crystal & symmetry & case & method & remark & result \\
\hline
Ba$_2$BN$_2$F & Pnma, no. 62 & nitrogen monovacancy (VN), Δμ at the growth limit of lowest defect ΔH$_f$ & ML-r2SCAN with HSE06 band edges & further charges may be stable & defect formation enthalpy with the Fermi energy at midgap 0.0 eV \\
AgCuB$_2$Se$_4$ & I-4, no. 82 & chromium-for-copper substitution (CrCu) & ML-DD-RSH-CAM & further charges may be stable & charge-state transition level (0/+1) referenced to the VBM 1.3 eV \\
InGaAs (In content 31.25%)/Al$_{0.0625}$Ga$_{0.9375}$As$_{0.1875}$P$_{0.8125}$ heterojunction, strained to In$_{0.375}$Ga$_{0.625}$As (001) & - & - & ML-HSE06 + SOC & this method failed a lab check & valence band offset (first layer relative to the second layer) 0.1 eV \\
Ba$_2$YSc$_3$S$_8$ & Cm, no. 8 & - & ML-r2SCAN+rVV10 & - & shear modulus μ 32 GPa \\
BiGa$_3$O$_6$ & P2$_1$/c, no. 14 & - & ML-r2SCAN+rVV10 & - & bulk modulus 144 GPa \\
V$_2$Sn & P-4m2, no. 115 & diffusion of interstitial vanadium, path: the easiest & ML-r2SCAN on a learned potential's paths & - & activation barrier for hopping 0.5 eV \\
Pb4La2O7 & P-1 & (01-1) surface & ML-r2SCAN+U & - & IP 4.9 eV \\
BaYNiO4 & P21/c & (101) surface & ML-r²SCAN & - & surface energy γ 1.1 J m⁻² \\
(111)-oriented Sr$_2$ZnUO$_6$ surface & Fm-3m, no. 225 & - & ML-r²SCAN & - & IP 4.8 eV \\
Sc6Os7Mg16 & Fm-3m & (210) surface & ML-r2SCAN+rVV10 & - & surface energy γ 1.5 J m⁻² \\
a-AsSeS (atomic ratio As:Se:S = 28:40:32) & - & - & an ML model of a learned potential & - & dens. 3.6 g/cm^3 \\
amorphous Ge25Se47Te28 & - & - & ML-r²SCAN & a learned potential made the glass & static dielectric constant ε$_0$ 12 \\
Rb$_2$WO$_4$ & C2/m, no. 12 & carbon-for-oxygen substitution (CO), Δμ at the growth limit of lowest defect ΔH$_f$ & ML-r2SCAN with HSE06 band edges & further charges may be stable & defect formation enthalpy with the Fermi energy at midgap 4.3 eV \\
a-Hf–Si–O–N (26.4 at.% Hf, 8.8 at.% Si, 53.8 at.% O and 11 at.% N) & - & - & ML-r2SCAN with HSE06's shift & a learned potential made the glass; this method failed a lab check & estimated Tauc-plot optical bandgap 4.4 eV \\
Gd$_2$CoH$_{24}$C$_{18}$O$_{12}$ & P-1, no. 2 & - & ML-r²SCAN & - & electronic dielectric permittivity ε$_{el}$ (r2SCAN meta-GGA) 2.7 \\
C$_6$H$_{10}$Cu$_4$Br$_4$N$_8$S$_2$ & P-1, no. 2 & - & ML-r2SCAN+rVV10 & - & valence-band hole effective mass 12 m_e \\
Ca$_3$Mg$_2$ & P4/mmm, no. 123 & - & ML-r²SCAN & - & estimated energy band gap 0.0 eV \\
CsPt6Te2 & Fmmm & (351) surface & ML-r2SCAN+rVV10 & - & surface energy γ 0.7 J m⁻² \\
amorphous silicon-antimony-tellurium (18 at.% Si, 5 at.% Sb and 77 at.% Te) & - & - & ML-r2SCAN+D3 & a learned potential made the glass & estimated E$_{gap}$ (excl. tail states) 1.1 eV \\
Zr on BeTe(110) & - & - & ML-r²SCAN & - & γ$_{int}$ -0.2 J m⁻² \\
CaHfIrO$_6$ & P-31c, no. 163 & - & ML-r²SCAN & without LO-TO splitting & highest phonon wavenumber at q = 0 (without LO–TO splitting) 721 1/cm \\
LaCo$_5$Zn$_7$ & R-3m, no. 166 & - & ML-r²SCAN & - & intrinsic resistivity at 300 K 38 μΩ cm \\
RbPrV$_4$O$_{12}$ & P2$_1$, no. 4 & - & ML-r²SCAN & 4f levels left out & estimated energy band gap 3.2 eV \\
(021)-oriented Sc$_2$NbO surface & Cmcm, no. 63 & - & ML-r²SCAN & - & work function 3.2 eV \\